Machine-learning estimates, not calculations

F-43m InP(100)/Fm-3m MgS(100) interface by ML-predicted r²SCAN+rVV10 -> work of separation W_sep 0.4 J m-2
P2/c InNbO4(010)/Fm-3m BaTe(100) interface by ML-predicted r²SCAN+rVV10 -> work of separation W_sep 1.3 J m-2
C49-structured HfSi2(101) with a TiAl(101) overlayer by ML-predicted r²SCAN+rVV10 (remark: this method has passed no lab check, and failed one on pairs that react) -> work of separation W_sep 3.1 J m-2
R-3 ScCl3(0001)/P63mc GaN(0001)B interface by ML-predicted r²SCAN+rVV10 -> work of separation W_sep 0.3 J m-2
P4/mmm TiAl(001)/Fm-3m Al(100) interface by ML-predicted r²SCAN+rVV10 -> work of separation W_sep 4.8 J m-2
Pnma Cr3C2(001) on P-4m2 InGaAs2(100) [zincblende (110)] by ML-predicted r²SCAN+rVV10 (remark: this method failed a lab check: work of separation) -> work of separation W_sep 2.5 J m-2
P4/mbm Ta3B2(100)/F-43m BP(100) interface by ML-predicted r²SCAN+rVV10 (remark: this method failed a lab check: work of separation) -> work of separation W_sep 5.1 J m-2
Pm-3m LaPd3(110)/I-42m Cu2CdGeTe4(001) interface by ML-predicted r²SCAN+rVV10 (remark: this method failed a lab check: work of separation) -> work of separation W_sep 1.9 J m-2
P63mc MoN(10-10)/Pa-3 ZnSe2(100) interface by ML-predicted r²SCAN+rVV10 (remark: this method failed a lab check: work of separation) -> work of separation W_sep 1.9 J m-2
Cmcm NiB(010)/Pm-3m PdCu3(100) interface by ML-predicted r²SCAN+rVV10 -> work of separation W_sep 3.1 J m-2
C2/m TaSb2(001)/P-4m2 CdZnTe2(112) [zincblende (110)] interface by ML-predicted r²SCAN+rVV10 (remark: this method failed a lab check: work of separation) -> work of separation W_sep 1.3 J m-2
I-4 Ni3P(110)/F-43m AlP(110) interface by ML-predicted r²SCAN+rVV10 (remark: this method failed a lab check: work of separation) -> work of separation W_sep 1.6 J m-2
Pnma NiGe(101)/Fddd RuAl2(101) interface by ML-predicted r²SCAN+rVV10 (remark: this method failed a lab check: work of separation) -> work of separation W_sep 3.2 J m-2
Fdd2 Y3Ge5(001)/Pm-3m ScRh3(100) interface by ML-predicted r²SCAN+rVV10 -> work of separation W_sep 4.9 J m-2
P6/mmm LaCu2(10-11)/Fd-3m PrPt2(100) interface by ML-predicted r²SCAN+rVV10 -> work of separation W_sep 2.7 J m-2
Pm-3m YMg(111)/R-3m LiRhO2(0001) interface by ML-predicted r²SCAN+rVV10 (remark: this method failed a lab check: work of separation) -> work of separation W_sep 2.3 J m-2
I4/mmm In(001)/Pnma NaMgF3(010) interface by ML-predicted r²SCAN+rVV10 (remark: this method failed a lab check: work of separation) -> work of separation W_sep 0.3 J m-2
P4/mmm Sr2Nb5O9(001) on P63/mcm Y5Si3(10-10) by ML-predicted r²SCAN+rVV10 -> work of separation W_sep 2.2 J m-2
I-4 ZnGa2Te4(100)/Fm-3m SrS(100) interface by ML-predicted r²SCAN+rVV10 -> work of separation W_sep 0.3 J m-2
Fd-3m YRh2(100) on R-3m CdCN2(01-12) by ML-predicted r²SCAN+rVV10 (remark: this method failed a lab check: work of separation) -> work of separation W_sep 1.6 J m-2
Pnma PdSi(011)/P4/mmm FePd(101) interface by ML-predicted r²SCAN+rVV10 -> work of separation W_sep 3 J m-2
P3121 BaZnO2(10-10) on Cmcm BaZnOS(110) by ML-predicted r²SCAN+rVV10 -> work of separation W_sep 1.9 J m-2
Si-terminated X1 oxyorthosilicate-structured La2SiO5(010) with a La(001) overlayer by ML-predicted r²SCAN+rVV10 (remark: this method failed a lab check: a work of adhesion's change between two substrates) -> work of separation W_sep 1.2 J m-2
Pm-3m NbRh3(100)/C2/c LiTa3O8(110) interface by ML-predicted r²SCAN+rVV10 (remark: this method failed a lab check: work of separation) -> work of separation W_sep 1.2 J m-2